Crystal & Symmetry & Case & Theory & Remark & Result \\
\hline
VH$_{23}$C$_{20}$ClO$_{7}$ & P$\bar{4}$m2, No. 115 & - & ML-r2SCAN+rVV10 & - & formation energy from the elements -0.37 eV atom⁻¹ \\
AcMnO$_{8}$Ru$_{3}$ & C2/m, No. 12 & - & ML-HSE & - & predicted energy band gap 0.96 eV \\
Rb6Ra4Ge2Ir9O25 & I4mm & (105) surface & ML-RPBE & - & RPBE ΔE$_{ads}$(*O) 0.81 eV \\
Cd$_{2}$Rb$_{2}$STe$_{2}$ & C2/m, No. 12 & - & ML-r2SCAN+rVV10 & - & effective mass (holes) 0.91 m0 \\
a-Zr$_{0.66}$B$_{0.2}$Co$_{0.14}$ & - & - & ML-r²SCAN & a learned potential made the glass & formation energy relative to the pure elements -0.16 eV atom⁻¹ \\
Ge$_{2}$Mg$_{3}$O$_{18}$S$_{3}$Si$_{4}$ & P$\bar{4}$m2, No. 115 & - & ML-HSE & - & electronic dielectric constant 2.66 \\
CsKSe$_{3}$ & Cmc2$_{1}$, No. 36 & (110) surface plane & ML-r²SCAN & - & γ$_{surf}$ 0.18 J/m² \\
NaTiAlGe2O6 & P63mc & - & ML-r²SCAN & - & m$_{e}$* 3.4 m0 \\